Estimated by a model fitted to DFT

- Ta(100) grown on Pd4S(110): ML-estimated r²SCAN+rVV10 work of interfacial separation 5.2 J/m²
- Fd-3m YPt2(111) on P-3m1 SrZn2As2(0001): ML-estimated r²SCAN+rVV10 (remark: this method failed a lab check: work of separation) work of interfacial separation 1.9 J/m²
- TiTc(110) grown on Pt(100): ML-estimated r²SCAN+rVV10 work of interfacial separation 5.7 J/m²
- Ti6O(0001) grown on HfS3(001): ML-estimated r²SCAN+rVV10 (remark: this method failed a lab check: work of separation) work of interfacial separation 4.1 J/m²
- Pm-3n Mo3Ge(100) on Pm-3m Sr3SnO(100): ML-estimated r²SCAN+rVV10 work of interfacial separation 2.4 J/m²
- Sn(110) grown on CdTe(111)B: ML-estimated r²SCAN+rVV10 (remark: this method failed a lab check: work of separation) work of interfacial separation 0.7 J/m²
- Al(110) grown on Fe4N(110): ML-estimated r²SCAN+rVV10 work of interfacial separation 4.6 J/m²
- P6222 NbGe2(10-11) on Pcca BiGaO3(001): ML-estimated r²SCAN+rVV10 (remark: this method failed a lab check: work of separation) work of interfacial separation 1.2 J/m²
- Ta2C(01-11) grown on Hf5Te4(110): ML-estimated r²SCAN+rVV10 work of interfacial separation 2 J/m²
- FeSn(0001) grown on Pt6Si5(001): ML-estimated r²SCAN+rVV10 work of interfacial separation 3.1 J/m²
- LaRh(001) grown on Ga(100): ML-estimated r²SCAN+rVV10 work of interfacial separation 2.3 J/m²
- PbTe(100) grown on RbF(100): ML-estimated r²SCAN+rVV10 work of interfacial separation 0.3 J/m²
- RuO2(100) grown on LaRh2(110): ML-estimated r²SCAN+rVV10 work of interfacial separation 3.6 J/m²
- Gd2BiO2(001) grown on Y2BiO2(103): ML-estimated r²SCAN+rVV10 work of interfacial separation 1.8 J/m²
- ScAl3(100) grown on Ca4As2O(001): ML-estimated r²SCAN+rVV10 (remark: this method failed a lab check: work of separation) work of interfacial separation 0.9 J/m²
- ZrGe2(010) grown on Nb5N6(10-10): ML-estimated r²SCAN+rVV10 work of interfacial separation 4 J/m²
- Fm-3m PbTe(100) on P212121 KAs(001): ML-estimated r²SCAN+rVV10 work of interfacial separation 0.5 J/m²
- NbAs2(001) grown on Ag2MoO4(110): ML-estimated r²SCAN+rVV10 (remark: this method failed a lab check: work of separation) work of interfacial separation 2.4 J/m²
- CaAgAs(10-10) grown on SrMg2N2(0001): ML-estimated r²SCAN+rVV10 work of interfacial separation 1.2 J/m²
- Al(111) bonded to Ta2Si(101): ML-estimated r²SCAN+rVV10 (remark: this method has passed no lab check, and failed one on pairs that react) work of separation (WoS) 3.2 J/m²
- Fm-3m Co(110) on C2/c LiTa3O8(110): ML-estimated r²SCAN+rVV10 (remark: this method failed a lab check: work of separation) work of interfacial separation 0.7 J/m²
- NiAl(110) grown on BeS(100): ML-estimated r²SCAN+rVV10 (remark: this method failed a lab check: work of separation) work of interfacial separation 1.1 J/m²
- HfW2(110) grown on Ba3SnO(100): ML-estimated r²SCAN+rVV10 work of interfacial separation 2.3 J/m²
- P63/mmc PtSn(10-10) on Pnma BaCO3(001): ML-estimated r²SCAN+rVV10 (remark: this method failed a lab check: work of separation) work of interfacial separation 0.6 J/m²
- LiRhO2(10-14) grown on PbZrO3(001): ML-estimated r²SCAN+rVV10 work of interfacial separation 2.3 J/m²
- TiW(100) [bcc (100)] grown on FeNi3(110): ML-estimated r²SCAN+rVV10 work of interfacial separation 4.7 J/m²
- LaRh(001) grown on NbTe2(20-1): ML-estimated r²SCAN+rVV10 work of interfacial separation 1.4 J/m²
- Fm-3m ScAs(100) on F-43m AlP(100): ML-estimated r²SCAN+rVV10 (remark: this method failed a lab check: work of separation) work of interfacial separation 1.5 J/m²
- Li2CN2(101) grown on RhF3(01-12): ML-estimated r²SCAN+rVV10 work of interfacial separation 1.4 J/m²
- IrF3(01-12) grown on LaFeO3(110): ML-estimated r²SCAN+rVV10 work of interfacial separation 2.1 J/m²
- KErTe2(10-14) grown on Na3P(10-10): ML-estimated r²SCAN+rVV10 work of interfacial separation 0.5 J/m²
- Tc(0001) grown on KMgF3(100): ML-estimated r²SCAN+rVV10 (remark: this method failed a lab check: work of separation) work of interfacial separation 0.7 J/m²